Estimated by a model fitted to DFT

compound, space group, case, method, migration barrier [eV]
SiC, "F-43m, cubic", "interstitial Co diffusion, 3C, 2+ charge state", surrogate DFT (r2SCAN), 2.2